The tabulated ML-estimated volume resistivity of ScPd2In is 32.3 μΩ-cm.
SrNi2As1.33P0.67 (I4/mmm) possesses an ML-estimated electrical resistivity of 48.6 μΩ-cm.